Crystal	Space group	Functional	Gap slope with pressure [meV/GPa]
AgHgGaS3	Cm	ML-r2SCAN+rVV10	38
YBaF5	C2/c, #15	ML-DFT (r2SCAN)	38
Fr3Tl3Br4F4	Pnn2	ML-DFT (r2SCAN)	-129
W9HfCa7O36	P4mm, #99	ML-DFT (r2SCAN)	0
WCu2Y4Ba2O12	I-4, #82	ML-DFT (r2SCAN)	-4
C26H26Ni2Cl8O8	P-1	ML-r2SCAN+rVV10	-39
Sb2OSF2	Pmc21	ML-r2SCAN+rVV10	-72
C6H12ZnN4O9S2	P-1, #2	ML-r2SCAN+rVV10	-15
PbS2	P2_1/c, #14	ML-r2SCAN+rVV10	-86
Ba7H2F12	P-6, #174	ML-DFT (r2SCAN)	18
Ti6Bi7GdO24	P1, #1	ML-DFT (r2SCAN)	-13
VRhS4	Pmn21	ML-r2SCAN+rVV10	-41
Ge10H8MnN6O4S2	P-1	ML-r2SCAN+rVV10	-85
BSc3N4	P3m1, #156	ML-DFT (r2SCAN)	-6
MnAcSrN4	P2_1/m, #11	ML-DFT (r2SCAN)	2
In3TlSe2S4	Cc, #9	ML-DFT (r2SCAN)	7
MoHf3Ca3N8	R-3m, #166	ML-DFT (r2SCAN)	-9
TaAl2GeIrSe5	P2_1, #4	ML-DFT (r2SCAN)	-28
TiAg2F6	P4_2/mnm, #136	ML-DFT (r2SCAN)	-83
TaTlCa2O6	I4/m, #87	ML-r2SCAN+U	35
GaYCa2Se5	Cmc2_1, #36	ML-DFT (r2SCAN)	-21
Bi2AuCs2	Cmcm, #63	ML-r2SCAN+rVV10	-41